orthorhombic HfO₂ (hafnia) [Pbca, #61], Mg dopant on a Hf site (Mg_Hf), in the growth that favours it most; ML-r²SCAN with HSE06 band edges (remark: further charges may be stable); defect formation energy with E_F halfway between the VBM and CBM: 0.09 eV
rhombohedral CoTcO₃ [R3̄, #148], Pb dopant on a Co site (Pb_Co); an ML model of the study of a defect (r²SCAN, against HSE06's band edges) (remark: further charges may be stable); formation energy of the defect with the Fermi level at mid-gap, under growth conditions that favour it: 2.52 eV
monoclinic Bi₂Te₃ (bismuth telluride) [C2/m, #12], Ca at an interstitial site (Caᵢ), in the growth that favours it most; ML-r²SCAN+rVV10 with HSE06 band edges (remark: further charges may be stable); defect formation energy with E_F halfway between the VBM and CBM: 0.91 eV
Y6WO12 [R-3], interstitial Y, in the growth that favours it most; ML-r²SCAN with HSE06 band edges (remark: further charges may be stable); defect formation energy with E_F halfway between the VBM and CBM: 1.58 eV
Mg2GeAs4 [Cmc21], interstitial O; an ML model of the study of a defect (r²SCAN, against HSE06's band edges) (remark: further charges may be stable); formation energy of the defect with the Fermi level at mid-gap, under growth conditions that favour it: 2.16 eV
double perovskite lanthanum magnesium titanate, In dopant on a Ti site (In_Ti), in the growth that favours it most; ML-r²SCAN with HSE06 band edges (remark: further charges may be stable); defect formation energy with E_F halfway between the VBM and CBM: -0.23 eV
monoclinic Sr₂GaGeN [P2₁/m, #11], Ni at an interstitial site (Niᵢ), in the growth that favours it most; ML-r²SCAN with HSE06 band edges (remark: further charges may be stable); defect formation energy with E_F halfway between the VBM and CBM: 1.87 eV
cubic Bi₃Ga₅O₁₂ [Ia3̄d, #230], Br at an interstitial site (Brᵢ); an ML model of the study of a defect (r²SCAN, against HSE06's band edges) (remark: further charges may be stable); formation energy of the defect with the Fermi level at mid-gap, under growth conditions that favour it: 5.84 eV
trigonal Se₃O₄ [P3₁21, #152], Se-on-O antisite defect (Se_O), in the growth that favours it most; ML-r²SCAN+rVV10 with HSE06 band edges (remark: further charges may be stable); defect formation energy with E_F halfway between the VBM and CBM: 1.23 eV
YAM (YAM), Mg dopant on an Y site (Mg_Y), in the growth that favours it most; ML-r²SCAN with HSE06 band edges (remark: further charges may be stable); defect formation energy with E_F halfway between the VBM and CBM: 0.69 eV
monoclinic Gd₃Y₂Ta₃Nb₂O₂₀ [C2/c, #15], Ta-on-Gd antisite defect (Ta_Gd); an ML model of the study of a defect (r²SCAN, against HSE06's band edges) (remark: further charges may be stable); formation energy of the defect with the Fermi level at mid-gap, under growth conditions that favour it: -1.36 eV
hexagonal WSe₂ (tungsten diselenide) [P6₃/mmc, #194], As dopant on a Se site (As_Se); an ML model of the study of a defect (r²SCAN+rVV10, against HSE06's band edges) (remark: further charges may be stable); formation energy of the defect with the Fermi level at mid-gap, under growth conditions that favour it: 0.30 eV
Cu2ZnGeS4 [I-42m], Zr on Cu's site; an ML model of the study of a defect (r²SCAN, against HSE06's band edges) (remark: further charges may be stable); formation energy of the defect with the Fermi level at mid-gap, under growth conditions that favour it: 3.60 eV
monoclinic Cu₂GeTe₃ (copper germanium telluride) [Cc, #9], Ge-on-Te antisite defect (Ge_Te), in the growth that favours it most; ML-r²SCAN+rVV10 with HSE06 band edges (remark: further charges may be stable); defect formation energy with E_F halfway between the VBM and CBM: 0.96 eV
KLaSn3Se5 [P-1], Ni on La's site, in the growth that favours it most; ML-r²SCAN+rVV10 with HSE06 band edges (remark: further charges may be stable); defect formation energy with E_F halfway between the VBM and CBM: 0.99 eV
RbZn2(HPO4)(PO4) [P-1], N on O's site, in the growth that favours it most; ML-r²SCAN with HSE06 band edges (remark: further charges may be stable); defect formation energy with E_F halfway between the VBM and CBM: 3.53 eV
La8Se3S9 [P42/nmc], interstitial H; an ML model of the study of a defect (r²SCAN+rVV10, against HSE06's band edges) (remark: further charges may be stable); formation energy of the defect with the Fermi level at mid-gap, under growth conditions that favour it: 0.66 eV
orthorhombic BeAl₂Se₄ [Pnma, #62], Al-on-Se antisite defect (Al_Se), in the growth that favours it most; ML-r²SCAN with HSE06 band edges (remark: further charges may be stable); defect formation energy with E_F halfway between the VBM and CBM: 3.19 eV
monoclinic MgCd₂Te₃ [Cc, #9], F dopant on a Te site (F_Te), in the growth that favours it most; ML-r²SCAN+rVV10 with HSE06 band edges (remark: further charges may be stable); defect formation energy with E_F halfway between the VBM and CBM: 1.78 eV
tetragonal Sr₂MgBN₃ [P4/mmm, #123], N-on-B antisite defect (N_B), in the growth that favours it most; ML-r²SCAN with HSE06 band edges (remark: further charges may be stable); defect formation energy with E_F halfway between the VBM and CBM: 1.95 eV
monoclinic YNbO₄ (yttrium niobate) [C2/c, #15], F dopant on an O site (F_O); an ML model of the study of a defect (r²SCAN, against HSE06's band edges) (remark: further charges may be stable); formation energy of the defect with the Fermi level at mid-gap, under growth conditions that favour it: -0.51 eV
monoclinic Cs₄Ni₂Te₅S [C2, #5], N dopant on a Cs site (N_Cs), in the growth that favours it most; ML-r²SCAN+rVV10 with HSE06 band edges (remark: further charges may be stable); defect formation energy with E_F halfway between the VBM and CBM: 3.35 eV
gamma-tantalum oxynitride, Mn dopant on a Ta site (Mn_Ta), in the growth that favours it most; ML-r²SCAN with HSE06 band edges (remark: further charges may be stable); defect formation energy with E_F halfway between the VBM and CBM: 3.25 eV
Bi5PS6 [P1], interstitial H, in the growth that favours it most; ML-r²SCAN+rVV10 with HSE06 band edges (remark: further charges may be stable); defect formation energy with E_F halfway between the VBM and CBM: 0.38 eV